Surrogate-model predictions

Calculations on R-3m RbTbSe2(10-14) on I-42d CuGaS2(110) with ML-estimated r2SCAN+rVV10 yield a work of separation of 0.5 J m-2.
With ML-estimated r2SCAN+rVV10, we obtain for P4/mmm NbIr(101) on P6/mmm YCu5(11-21) a work of separation of 3.5 J m-2.
Calculations on KLuS2(10-11) (R-3m) on a Sm2O2Se(01-11) (P-3m1) substrate with ML-estimated r2SCAN+rVV10 yield a work of separation of 0.7 J m-2.
With ML-estimated r2SCAN+rVV10, we obtain for Lu2Si2O7(010) (C2/m) on a CaF2(111) (Fm-3m) substrate a work of separation of 1.1 J m-2.
Calculations on Ca3WO6(10-1) (P2_1/c) on a ZnCr2O4(110) (Fd-3m) substrate with ML-estimated r2SCAN+rVV10 yield a work of separation of 2.6 J m-2.
Calculations on the Ce(111)/BeO(11−20) interface with ML-estimated r2SCAN+rVV10 (remark: this method failed a lab check: a work of adhesion's change between two substrates) yield a work of separation of 1.1 J m-2.
Calculations on C(0001) (P6_3/mmc) on a ScNiBi(100) (F-43m) substrate with ML-estimated r2SCAN+rVV10 (remark: this method failed a lab check: work of separation) yield a work of separation of 0.5 J m-2.
Calculations on Si(111) (Fd-3m) on a CeO2(111) (Fm-3m) substrate with ML-estimated r2SCAN+rVV10 yield a work of separation of 3 J m-2.
Calculations on V6Si5(110) (Ibam) on a W2B(101) (I4/mcm) substrate with ML-estimated r2SCAN+rVV10 yield a work of separation of 5.1 J m-2.
Calculations on Pm-3m HoTl(111) on F-43m HfPdSn(100) with ML-estimated r2SCAN+rVV10 (remark: this method failed a lab check: work of separation) yield a work of separation of 2.4 J m-2.
With ML-estimated r2SCAN+rVV10, we obtain for Fe(100) (Im-3m) on a BaSe(100) (Fm-3m) substrate (remark: this method failed a lab check: work of separation) a work of separation of 0.8 J m-2.
With ML-estimated r2SCAN+rVV10, we obtain for P63/mmc Mg(10-10) on P21/m ZrSe3(001) (remark: this method failed a lab check: work of separation) a work of separation of 1 J m-2.
Calculations on Ta5B6(010) (Cmmm) on a NbB2(10-11) (P6/mmm) substrate with ML-estimated r2SCAN+rVV10 yield a work of separation of 4.2 J m-2.
Calculations on W(110) (Im-3m) on a ScPO4(110) (I4_1/amd) substrate with ML-estimated r2SCAN+rVV10 (remark: this method failed a lab check: work of separation) yield a work of separation of 1.3 J m-2.
With ML-estimated r2SCAN+rVV10, we obtain for ScGe(001) (Cmcm) on a RbBr(100) (Fm-3m) substrate (remark: this method failed a lab check: work of separation) a work of separation of 0.5 J m-2.
With ML-estimated r2SCAN+rVV10, we obtain for Co(10-10) (P6_3/mmc) on a Si(111) (Fd-3m) substrate (remark: this method failed a lab check: work of separation) a work of separation of 3.6 J m-2.
With ML-estimated r2SCAN+rVV10, we obtain for FeB(110) (Pnma) on a HgCdO2(010) (C2/m) substrate (remark: this method failed a lab check: work of separation) a work of separation of 2.2 J m-2.
With ML-estimated r2SCAN+rVV10, we obtain for Li(100) (Im-3m) on a SrHBr(001) (P4/nmm) substrate (remark: this method failed a lab check: work of separation) a work of separation of 0.3 J m-2.
Calculations on MoP(0001) (P-6m2) on a RbCl(100) (Fm-3m) substrate with ML-estimated r2SCAN+rVV10 (remark: this method failed a lab check: work of separation) yield a work of separation of 0.5 J m-2.
Calculations on PtSe2(0001) (P-3m1) on a CaWO4(112) (I4_1/a) substrate with ML-estimated r2SCAN+rVV10 (remark: this method failed a lab check: work of separation) yield a work of separation of 0.3 J m-2.
Calculations on TiSi(110) (Pnma) on a PbF2(111) (Fm-3m) substrate with ML-estimated r2SCAN+rVV10 (remark: this method failed a lab check: work of separation) yield a work of separation of 1.1 J m-2.
Calculations on W(111) (Im-3m) on a CuMnAs(001) (P4/nmm) substrate with ML-estimated r2SCAN+rVV10 yield a work of separation of 4.3 J m-2.
Calculations on Bi12SiO20(100) (I23) on a GeAsSe(001) (Pnna) substrate with ML-estimated r2SCAN+rVV10 yield a work of separation of 0.4 J m-2.
Calculations on NdMg2(110) (Fd-3m) on a TiNiSn(110) (F-43m) substrate with ML-estimated r2SCAN+rVV10 (remark: this method failed a lab check: work of separation) yield a work of separation of 2.7 J m-2.
Calculations on V(110) on MoB2(10−14) (rhombohedral MoB2 structure) with ML-estimated r2SCAN+rVV10 (remark: this method has passed no lab check, and failed one on pairs that react) yield a work of separation of 5.1 J m-2.
Calculations on HoTl(111) (Pm-3m) on an Al(100) (Fm-3m) substrate with ML-estimated r2SCAN+rVV10 yield a work of separation of 1.9 J m-2.
With ML-estimated r2SCAN+rVV10, we obtain for VTc(111) (Pm-3m) on a TiSi(001) (Pnma) substrate a work of separation of 4 J m-2.
With ML-estimated r2SCAN+rVV10, we obtain for Pd(100) (Fm-3m) on a Pb(100) (Fm-3m) substrate a work of separation of 2.9 J m-2.
With ML-estimated r2SCAN+rVV10, we obtain for Be(10-10) (P6_3/mmc) on an YZn(100) (Pm-3m) substrate a work of separation of 3.2 J m-2.
With ML-estimated r2SCAN+rVV10, we obtain for Nb3S4(10-10) (P6_3/m) on a W2C(010) (Pbcn) substrate a work of separation of 2.6 J m-2.
Calculations on YGa2(10-11) (P6/mmm) on a Pd3S(001) (Cmcm) substrate with ML-estimated r2SCAN+rVV10 yield a work of separation of 2.9 J m-2.
With ML-estimated r2SCAN+rVV10, we obtain for Cr5B3(112) (I4/mcm) on an AuZn(100) (Pm-3m) substrate a work of separation of 3.7 J m-2.